Estimated by a model fitted to DFT

Q: What does estimated DFT-HSE06 give for the La_Hf–Ca_Hf complex in ferroelectric orthorhombic hafnia (remark: shallow levels aren't counted)?
A: The transition level above valence band (-1/-3) is 1.49 eV.